Crystal & Theory & Remark & Material density [g/cm³] \\
\hline
zirconium-tantalum-cobalt-carbon metallic glass (85 at.% Zr, 7 at.% Ta, 4 at.% Co and 4 at.% C) & ML-r2SCAN & a learned potential made the glass & 7.13 \\